Rough figures, taken from calculations and perturbed at random.

Based on approximate r²SCAN+rVV10 with HSE06 band edges, the VBO (film − the substrate) for rhombohedral SnSb2Te4(0001) grown on rhombohedral GeSb2Te4(0001) is estimated at 0.3 eV.
Approximate r²SCAN+rVV10 with HSE06 band edges | tetragonal PbTiO3(100) grown on hexagonal Al5C3N(0001) | VBO (film − the substrate) | -0.8 eV
We consider cubic SiGe(110) grown on cubic PoO2(110), for which the approximate r²SCAN+rVV10 with HSE06 band edges VBO (film − the substrate) is about 2.20 eV.
The approximate r²SCAN+rVV10 with HSE06 band edges number for the VBO (film − the substrate) of C2/m Al2O3(100) on Fd-3m MgAl2O4(100) is 0.91 eV.
System: rhombohedral ZnSnO3(11-20) grown on tetragonal ZnF2(100); functional: approximate r²SCAN+rVV10 with HSE06 band edges; VBO (film − the substrate): about 1.06 eV.
With the approximate r²SCAN+rVV10 with HSE06 band edges functional, the VBO (film − the substrate) for I41/a BaAu2O4(110) on P-31m SrSb2O6(11-20) works out to 2.37 eV.
In approximate r²SCAN+rVV10 with HSE06 band edges, the VBO (film − the substrate) associated with β-Zr2N2S(0001) grown on rhombohedral GeSb2Te4(0001) is about -0.81 eV.
For InSe(0001) (P-6m2) grown on tetragonal Sm2O2Te(101) (remark: 4f levels left out), approximate r²SCAN+rVV10 with HSE06 band edges gives the VBO (film − the substrate) as -1.56 eV.
Using approximate r²SCAN+rVV10 with HSE06 band edges, we find that the VBO (film − the substrate) for P63/mmc CaIn2P2(0001) on P-3m1 SrMg2Bi2(0001) is about -0.9 eV.
In this work, the VBO (film − the substrate) for hexagonal InGaO3(11-20) grown on rock-salt MgO(100) at the approximate r²SCAN+rVV10 with HSE06 band edges level is about 0.52 eV.
We consider rhombohedral Ga2O3(10-11) grown on cubic CaO(100), for which the approximate r²SCAN+rVV10 with HSE06 band edges VBO (film − the substrate) is -1.17 eV.
Within approximate r²SCAN+rVV10 with HSE06 band edges, the VBO (film − the substrate) for hexagonal WSe2(0001) grown on cubic GaSb(111)A comes to about -1.1 eV.
As for Pa-3 PtAs2(100) on P4/nmm SnO(001), the VBO (film − the substrate) with approximate r²SCAN+rVV10 with HSE06 band edges comes out at -0.15 eV.
In this work, the VBO (film − the substrate) for tetragonal SrMoO4(001) grown on tetragonal AgAuF4(100) at the approximate r²SCAN+rVV10 with HSE06 band edges level is about -0.99 eV.
For a system consisting of F-43m CuCl(110) on P42/mnm MgF2(110), the approximate r²SCAN+rVV10 with HSE06 band edges VBO (film − the substrate) is about 5.60 eV.
For tetragonal Ga2AsP(100) [zincblende (110)] grown on tetragonal Zr3GeO8(101), we find the approximate r²SCAN+rVV10 with HSE06 band edges VBO (film − the substrate) to be 2.93 eV.
If approximate r²SCAN+rVV10 with HSE06 band edges is used for I-42d CuGaSe2(101) on P-4m2 InGaAs2(100) [zincblende (110)], the resulting VBO (film − the substrate) is about -0.37 eV.
In this work, the VBO (film − the substrate) for orthorhombic BiVO4(010) grown on cubic BeS(110) at the approximate r²SCAN+rVV10 with HSE06 band edges level is -1.53 eV.
